ML-r²SCAN gives a dilute Hf dopant in In (#139) a heat of solution from its element of 0.12 eV. ML-HSE06 + SOC gives the ZnSe–InₓGa₁₋ₓAs (x = 0.6875) heterointerface, (001) orientation, at the in-plane lattice constant of GaAs (remark: this method failed a lab check) an electron barrier from the first layer into the second of -0.67 eV. an ML model of a dielectric-dependent hybrid + SOC predicts that the BaSnₓTi₁₋ₓO₃ (x = 0.5)–LaScO₃ heterointerface, (001) orientation, at the in-plane lattice constant of SrTiO₃ (remark: this method failed a lab check) has an electron barrier from the first layer into the second of 1.50 eV. an ML model of a learned potential predicts that amorphous As94Al6 oxynitride with 7% N has a density of 3.59 g/cm³. ML-HSE06 predicts that NaLaS₂(101̄4) surface (#166) (from the bulk band edges) has an ionization energy of 5.67 eV. ML-r²SCAN predicts that the amorphous HfSiO₄/crystalline PdZrC₂ interface (remark: a learned potential made the glass; this method failed a lab check) has an effective work function of 4.32 eV. ML-HSE06 gives Rb2K2CuSb2 (R-3m) an estimated band gap of 0.40 eV. ML-r²SCAN predicts that Ag and In on each other's sites in Ag2BiInS4 (P2/c) (charge: 0) has an energy to exchange two nearby atoms of 0.23 eV. ML-r2SCAN+rVV10 gives the Sb(0001)–single-layer MoS₂ interface a unrelaxed work of separation of 0.26 J/m². ML-HSE06 predicts that Sn₂TcO₆ (#60) has an estimated band gap of 2.75 eV. ML-r²SCAN predicts that BaCu₉Si₄(102) surface (#140) has a surface energy of 1.40 J/m². ML-r²SCAN gives amorphous Zr57B38Nb5 (remark: a learned potential made the glass) a density of 6.18 g/cm³. ML-r2SCAN+rVV10 with HSE06 band edges predicts that a vacant S site (Va_S) in SrPtS₃ (#62) (remark: further charges may be stable) has a transition level above valence band (0/-1) of 1.16 eV. ML-r²SCAN predicts that the InAlP₂(110)–Mg₂Cu interface has an interface energy of 0.13 J/m². ML-r2SCAN+rVV10 predicts that Tl₃SbSe₃ (#198) has a shear modulus of 9.4 GPa. ML-DD-RSH-CAM predicts that a substitutional O impurity at the P site (O_P) in SrP₃ (#12) (remark: further charges may be stable) has a transition level above valence band (0/-1) of 0.38 eV.